# Values estimated by a neural network for real and hypothetical materials (not first-principles results)

[ML-r²SCAN with HSE06 band edges] C2 Ca1 O4 [Pmna, No. 53], N on the O site (remark: further charges may be stable): ε(0/-) − Ev = 3.16 eV
[ML-r²SCAN with HSE06 band edges] Cu2 Ga1 Na1 O2 [Ima2, No. 46], O self-interstitial (remark: further charges may be stable): ε(0/-) − Ev = 0.72 eV
[ML-r²SCAN with HSE06 band edges] Al1 Ba1 F1 O4 Sr2 [I4/mcm, No. 140], Mg on the Al site (remark: further charges may be stable): ε(0/-) − Ev = 1.33 eV
[ML-r²SCAN with HSE06 band edges] Ba1 F6 Ti1 [R-3m, No. 166], Al on the Ti site (remark: further charges may be stable): ε(0/-) − Ev = 2.63 eV
[ML-r²SCAN with HSE06 band edges] Ge2 Hf1 O6 Se9 Sr3 Zr3 [P21/c, No. 14], Al on the Zr site (remark: further charges may be stable): ε(0/-) − Ev = 0.45 eV
[ML-HSE] As1 Ba8 Bi3 Se2 [C2, No. 5], vacant As site (remark: further charges may be stable): ε(0/-) − Ev = 1.65 eV
[ML-HSE] B3 Si1 [Imma, No. 74], Sn on the Si site (remark: further charges may be stable): ε(0/-) − Ev = 2.03 eV
[ML-HSE] Mg5Al6O14 [C2/m], Y on Al's site (remark: further charges may be stable): ε(0/-) − Ev = 6.57 eV
[ML-HSE] Ag4 Cs2 S3 [C2/m, No. 12], vacant Cs site (remark: further charges may be stable): ε(0/-) − Ev = 0.02 eV
[ML-DD-RSH-CAM] O6 Se2 Ti1 [P21/c, No. 14], Br on the O site (remark: further charges may be stable): ε(0/-) − Ev = 4.07 eV
[ML-r²SCAN+rVV10 with HSE06 band edges] As2 Ba2 Ge1 [P21/c, No. 14], H in an interstitial position (remark: further charges may be stable): ε(0/-) − Ev = 0.48 eV
[ML-HSE] C1 K2 N4 O5 [P21/c, No. 14], Mn on the C site (remark: further charges may be stable): ε(0/-) − Ev = 2.94 eV
[ML-HSE] CaCd4S5 [P3m1], Cd on Ca's site (remark: further charges may be stable): ε(0/-) − Ev = 2.74 eV
[ML-r²SCAN+rVV10 with HSE06 band edges] Cd1 Cl3 Rb1 [Pnma, No. 62], Li on the Cd site (remark: further charges may be stable): ε(0/-) − Ev = 1.33 eV
[ML-HSE] K2 N3 Tc1 [R3m, No. 160], Li on the K site (remark: further charges may be stable): ε(0/-) − Ev = 2.63 eV
[ML-r²SCAN with HSE06 band edges] Ag3NSeO3 [R3c], Cl on O's site (remark: further charges may be stable): ε(0/-) − Ev = 1.05 eV
[ML-r²SCAN with HSE06 band edges] ZnSb2 [Pna21], O on Sb's site (remark: further charges may be stable): ε(0/-) − Ev = 0.37 eV
[ML-HSE] Ag1 As2 Ga3 Se2 [P-4m2, No. 115], C on the As site (remark: further charges may be stable): ε(0/-) − Ev = 0.05 eV
[ML-DD-RSH-CAM] SiTeO5 [P21/c], As on Te's site (remark: further charges may be stable): ε(0/-) − Ev = 2.81 eV
[ML-HSE] Al1 Cu1 S1 Se1 [I212121, No. 24], N on the S site (remark: further charges may be stable): ε(0/-) − Ev = 0.54 eV
[ML-DD-RSH-CAM] Ba(N3)2 [P21/m], C on N's site (remark: further charges may be stable): ε(0/-) − Ev = 2.93 eV
[ML-r²SCAN with HSE06 band edges] Ba2 F1 K1 O4 Si1 [C2/m, No. 12], vanadium on the F site (remark: further charges may be stable): ε(0/-) − Ev = 3.93 eV
[ML-r²SCAN+rVV10 with HSE06 band edges] InAlTe3 [Cc], Nd on Te's site (remark: further charges may be stable; 4f levels left out): ε(0/-) − Ev = 0.89 eV
[ML-HSE] Ca2 Ge4 O15 Sr5 [P-1, No. 2], C on the O site (remark: further charges may be stable): ε(0/-) − Ev = 3.13 eV